Predictions of a model fitted to DFT for materials that may not exist.

Compound & Theory & Remark & Predicted E_g (Tauc) [eV] \\
\hline
amorphous La68Ga32 oxide & ML-r2SCAN with HSE06's shift & a learned potential made the glass; this method failed a lab check & 4.85 \\
silicon niobium oxide glass (Nb/(Si+Nb) = 0.47) & ML-r2SCAN with HSE06's shift & a learned potential made the glass; this method failed a lab check & 4.59 \\
boron germanium oxide glass (Ge/(B+Ge) = 0.47) & ML-r2SCAN with HSE06's shift & a learned potential made the glass; this method failed a lab check & 5.90 \\
calcium aluminum oxide glass (Al/(Ca+Al) = 0.48) & ML-r2SCAN with HSE06's shift & a learned potential made the glass; this method failed a lab check & 5.17 \\
amorphous Hf85Al15 oxynitride with 10% N & ML-r2SCAN with HSE06's shift & a learned potential made the glass; this method failed a lab check & 4.44 \\
S-Se-Ge glass (27 at.% Se and 26 at.% Ge, balance S) & ML-r2SCAN with HSE06's shift & a learned potential made the glass; this method failed a lab check & 2.05 \\
Te-As-Ge-Se glass (29 at.% As, 12 at.% Ge and 8 at.% Se, balance Te) & ML-r2SCAN with HSE06's shift & a learned potential made the glass; this method failed a lab check & 0.76 \\
amorphous B54Al31Si15 oxide & ML-r2SCAN with HSE06's shift & a learned potential made the glass; this method failed a lab check & 7.14 \\